Surrogate-model predictions

Nb on Hf's site next to Ta on Hf's site in monoclinic HfO2 (P21/c) was studied in ML-hybrid DFT (HSE06), where its pair binding energy for (Nb_Hf–Ta_Hf)²⁺ from Nb_Hf⁺ + Ta_Hf⁺ (energy cost of separating the pair) equals -0.15 eV.

A nearest-neighbor As_In–Sn_In pair in bixbyite In2O3 (Ia-3, no. 206) was studied in estimated hybrid DFT (HSE06), where its pair binding energy for (As_In–Sn_In)⁺ from As_In⁰ + Sn_In⁺ (energy cost of separating the pair) equals 0.08 eV.

A nearest-neighbor Na_Si–Li_i pair in α-quartz SiO2 was studied in ML-estimated hybrid DFT (HSE06), where its pair binding energy for (Na_Si–Li_i)⁺ from Na_Si⁰ + Li_i⁺ (energy cost of separating the pair) equals 1.31 eV.

Within ML-predicted hybrid DFT (HSE06), a nearest-neighbor B_Ge–Lu_Ge pair in diamond-cubic Ge (Fd-3m, no. 227) is found to have a pair binding energy for (B_Ge–Lu_Ge)⁰ from B_Ge⁻ + Lu_Ge⁺ (energy cost of separating the pair) of 0.62 eV.